cubic copper cobalt manganese sulfide (CuCoMn4S8) (F-43m) by ML-r2SCAN → shear modulus G 35 GPa
orthorhombic AlI·H2O (Pmma) by ML-r2SCAN+rVV10 → E_form -1.2 eV/atom
interface of aluminum arsenide with Zn0.4375Mg0.5625S0.6875Te0.3125 grown on GaAs0.875P0.125(110) by ML-HSE06+SOC (remark: this method failed a lab check) → CBO (second layer − the first layer) 0.1 eV
a-Si34.1Sr3O46.6N16.4 by ML-r2SCAN+rVV10 (remark: a learned potential made the glass) → energy of formation -2.4 eV/atom
1L molybdenum disulfide/copper(100) interface by ML-r2SCAN+rVV10 with HSE06 band edges (remark: this method failed a lab check) → Schottky barrier Φn 0.6 eV
Na2La7CuIr (P-42m) by ML-r2SCAN+rVV10 → bulk modulus B 23 GPa
cubic HfZnNi12Ir2 intermetallic (Im-3m), (111) surface plane by ML-r2SCAN → E_vac − EF 4.9 eV
amorphous Si61La39 oxide by ML-HSE06 (remark: a learned potential made the glass) → estimated energy gap including band tails 5.8 eV